ML estimates for materials that may not exist

film of a-Hf0.8Al0.2O1.38N0.35 on Ga2AsSb by ML-r²SCAN with hybrid band edges (remark: a learned potential made the glass; this method failed a lab check) => conduction band offset (Hf0.8Al0.2O1.38N0.35 relative to Ga2AsSb) 2.16 eV
film of a-P0.7Ho0.3O1.6N0.4 on gallium nitride by ML-r²SCAN with hybrid band edges (remark: a learned potential made the glass; this method failed a lab check; 4f levels left out) => conduction band offset (P0.7Ho0.3O1.6N0.4 relative to GaN) 3.76 eV
film of a-AlErO3 on silicon by ML-r²SCAN with hybrid band edges (remark: a learned potential made the glass; this method failed a lab check; 4f levels left out) => conduction band offset (AlErO3 relative to Si) 1.71 eV
film of a-N0.8Zr0.2O2.4 on SiGe3 by ML-r²SCAN with hybrid band edges (remark: a learned potential made the glass; this method failed a lab check) => conduction band offset (N0.8Zr0.2O2.4 relative to SiGe3) 2.14 eV
film of a-Al0.8Si0.2O0.36N0.83 on gallium nitride by ML-r²SCAN with hybrid band edges (remark: a learned potential made the glass; this method failed a lab check) => conduction band offset (Al0.8Si0.2O0.36N0.83 relative to GaN) 1.72 eV
film of a-Sc2Ge2O7 on SiGe3 by ML-r²SCAN with hybrid band edges (remark: a learned potential made the glass; this method failed a lab check) => conduction band offset (Sc2Ge2O7 relative to SiGe3) 1.72 eV
amorphous Si0.9Sc0.1O1.95 on SiGe3 by ML-r²SCAN with hybrid band edges (remark: a learned potential made the glass; this method failed a lab check) => conduction band offset (Si0.9Sc0.1O1.95 relative to SiGe3) 3.92 eV
film of a-Ge2Nb2O9 on 1L molybdenum ditelluride by ML-r²SCAN with hybrid band edges (remark: a learned potential made the glass; this method failed a lab check) => conduction band offset (Ge2Nb2O9 relative to MoTe2) 0.15 eV
film of a-Hf0.9Ho0.1O1.95 on gallium arsenide by ML-r²SCAN with hybrid band edges (remark: a learned potential made the glass; this method failed a lab check; 4f levels left out) => conduction band offset (Hf0.9Ho0.1O1.95 relative to GaAs) 2.08 eV
amorphous Ti0.7Nb0.3O2.15 on monolayer MoSe2 by ML-r²SCAN with hybrid band edges (remark: a learned potential made the glass; this method failed a lab check) => conduction band offset (Ti0.7Nb0.3O2.15 relative to MoSe2) -0.02 eV
film of a-B0.7La0.3O1.09N0.27 on silicon by ML-r²SCAN with hybrid band edges (remark: a learned potential made the glass; this method failed a lab check) => conduction band offset (B0.7La0.3O1.09N0.27 relative to Si) 2.38 eV
film of a-Nb0.7N0.3O2.5 on gallium nitride by ML-r²SCAN with hybrid band edges (remark: a learned potential made the glass; this method failed a lab check) => conduction band offset (Nb0.7N0.3O2.5 relative to GaN) 0.78 eV
film of a-Ta0.9Hf0.1O2.1N0.23 on gallium nitride by ML-r²SCAN with hybrid band edges (remark: a learned potential made the glass; this method failed a lab check) => conduction band offset (Ta0.9Hf0.1O2.1N0.23 relative to GaN) 1.07 eV
film of a-SmTaO4 on InGaAs2 by ML-r²SCAN with hybrid band edges (remark: a learned potential made the glass; this method failed a lab check; 4f levels left out) => conduction band offset (SmTaO4 relative to InGaAs2) 2.55 eV
film of a-Sc0.6Si0.4O1.03N0.44 on 4H-SiC by ML-r²SCAN with hybrid band edges (remark: a learned potential made the glass; this method failed a lab check) => conduction band offset (Sc0.6Si0.4O1.03N0.44 relative to 4H-SiC) 1.10 eV
film of a-AlN on germanium by ML-r²SCAN with hybrid band edges (remark: a learned potential made the glass; this method failed a lab check) => conduction band offset (AlN relative to Ge) 1.60 eV